Neural-network predictions for known or invented materials.

We ran ML-DFT-r2SCAN on amorphous Hf69Si25Sr6 oxide (remark: a learned potential made the glass) and found that its total dielectric constant (electronic + ionic) is 14.
We ran ML-DFT-r2SCAN on a-HfO2 covered by V3Sc (remark: a learned potential made the glass) and found that its work per unit area to separate the interface without relaxation is 3.9 J/m^2.
We ran ML-DFT-r2SCAN on the (211) face of Rh-Cs compound Rh4Cs5 (space group I4/mmm, tetragonal) and found that its WF is 1.8 eV.
We ran an ML model of the study of adsorption in HSE06+D4 (starting from r²SCAN's structures) on the (100) surface of Ce4Pd5Sb4 (space group P-4m2) and found that its hydrogen adsorption energy E_ads at the HSE06-D4 level is -0.5 eV.